Estimated by a model fitted to DFT

Formula & Space group & Case & Functional & Migration barrier [eV] \\
\hline
HfO2 & P21/c & Ru migration by the interstitial mechanism, monoclinic, charge +2 & ML-predicted r2SCAN meta-GGA & 3.8 \\
SiC & P63mc & Nb migration by the vacancy mechanism, 4H, on Si's site, paired with a vacancy of Si, charge 0 & ML-HSE06 hybrid DFT & 5.53 \\